Machine-learning estimates, not calculations

At the surrogate DFT-HSE06 level, a Fe_Hf-C_Hf pair in monoclinic HfO2 in P2_1/c, no. 14 shows a binding energy Eb (positive means attraction) for Fermi level at the host's own trapped hole's level of 0.05 eV.